Estimates for ideal, clean interfaces

compound; theory; remark; work of separation [J/m²]
C2/c Pd5B2(201) on I4/mmm Sr4As2O(101); ML-predicted r2SCAN+rVV10; this method failed a lab check: work of separation; 2.07